A fitted model's guesses for materials that may not exist (not calculations)

ML-r2SCAN run on Zr4CPd3(01-18) surface in #166 finished: adsorption energy of NH3 by r2SCAN = -1.18 eV
ML-BEEF-vdW, on RPBE's structures run on Ti4Al4In2AgSn21(1 0 0) surface in #107 finished: adsorption energy of OH by BEEF-vdW = -0.98 eV
ML-RPBE run on DyNiSb2(1 3 1) surface in #63 finished: adsorption energy of H by RPBE = -0.06 eV
ML-RPBE run on Sc12Nb6Al3Ge11Ir in Cmc21, (110) surface finished: adsorption energy of H by RPBE = -0.79 eV